Machine-learning estimates, not calculations

[surrogate DFT-r2SCAN] HfO₂ [Pca2₁], chromium hopping between interstitial positions, polar orthorhombic, q = +1: migration barrier = 2.65 eV
[surrogate DFT-r2SCAN] SiC [F-43m], Co migration by the interstitial mechanism, 3C, charge +3: migration barrier = 3.27 eV
[ML-DFT-r2SCAN] SiGe [F-43m], vanadium migration by the interstitial mechanism, ordered zinc-blende, charge +2: migration barrier = 1.43 eV
[ML-predicted DFT-r2SCAN] Al₂O₃ [C2/m], copper hopping between interstitial positions, θ-phase, q = +2: migration barrier = 0.28 eV
[ML-estimated DFT-r2SCAN] ZnS [F-43m], arsenic hopping between interstitial positions, zinc-blende, q = +3: migration barrier = 1.18 eV
[surrogate DFT-r2SCAN] TiO₂ [P4₂/mnm], vacancy-assisted diffusion of substitutional antimony on titanium sites, rutile, q = -3: migration barrier = 2.26 eV
[estimated DFT-HSE06] MgO [Fm-3m], carbon hopping between interstitial positions, rock-salt, q = -2: migration barrier = 2.27 eV
[ML-estimated DFT-HSE06] SnO [P4/nmm], molybdenum hopping between interstitial positions, tetragonal, q = +3: migration barrier = 1.29 eV
[ML-DFT-HSE06] GaP [F-43m], germanium hopping between interstitial positions, zinc-blende, q = +4: migration barrier = 1.84 eV
[surrogate DFT-HSE06] ZnSe [F-43m], Ta migration by the interstitial mechanism, zinc-blende, charge +4: migration barrier = 1.67 eV
[ML-predicted DFT-HSE06] ZnTe [F-43m], vacancy-assisted diffusion of substitutional boron on zinc sites, zinc-blende, q = -1: migration barrier = 1.93 eV
[estimated DFT-HSE06] ZrO₂ [P4₂/nmc], vacancy-assisted diffusion of substitutional cadmium on zirconium sites, tetragonal, q = -6: migration barrier = 2.69 eV